| Compound | Functional | Predicted second layer's gap [eV] |
|---|---|---|
| Ga0.25Al0.75P/In0.125Al0.875As0.9375P0.0625 heterostructure, strained to In0.25Al0.75As (001) | ML-HSE06+SOC | 1.87 |
| In0.9375Ga0.0625As0.9375Sb0.0625/Cd0.4375Zn0.5625Te heterostructure, strained to GaSb (001) | ML-HSE06+SOC | 1.56 |
| Al0.6875Ga0.3125As0.3125Sb0.6875/Hg0.3125Zn0.6875S0.5Se0.125Te0.375 heterostructure, strained to InSb (001) | ML-HSE06+SOC | 0.228 |
| In0.9375Al0.0625As/In0.5625Al0.4375As on GaSb(001) | ML-HSE06+SOC | 0.87 |
| InSb/Hg0.125Zn0.125Mg0.75Te heterostructure, strained to GaSb (001) | ML-HSE06+SOC | 2.12 |
| CdTe/AlSb heterostructure, strained to CdTe (110) | ML-HSE06+SOC | 0.89 |
| In0.5Al0.0625Ga0.4375As/InAs heterostructure, strained to In0.75Al0.25As (001) | ML-HSE06+SOC | 0.328 |
| Ga0.1875In0.8125As/In0.5Al0.0625Ga0.4375As heterostructure, strained to InP (001) | ML-HSE06+SOC | 0.73 |
| Si0.125Ge0.875/ZnS0.125Se0.875 on Si0.875Sn0.125(001) | ML-HSE06+SOC | 2.27 |
| Ge/Si0.1875Ge0.78125Sn0.03125 heterostructure, strained to GaAs0.5P0.5 (110) | ML-HSE06+SOC | 0.65 |
| AlP/GaAs0.1875P0.8125 on Al0.8125Ga0.1875P(001) | ML-HSE06+SOC | 2.10 |
| Ga0.125In0.875As/In0.5625Al0.125Ga0.3125As0.5Sb0.5 heterostructure, strained to InAs0.5P0.5 (001) | ML-HSE06+SOC | 0.489 |
| InP0.8125As0.1875/Hg0.1875Zn0.8125Se0.0625Te0.9375 heterostructure, strained to InAs (110) | ML-HSE06+SOC | 1.38 |
| Ga0.875In0.125As/Al0.625Ga0.375As0.875Sb0.125 heterostructure, strained to GaAs (001) | ML-HSE06+SOC | 1.63 |
| InAs0.8125Sb0.1875/In0.75Al0.25P on InP(001) | ML-HSE06+SOC | 1.77 |
| In0.125Al0.875As0.8125Sb0.1875/In0.8125Ga0.1875As0.375P0.625 on InP(001) | ML-HSE06+SOC | 1.02 |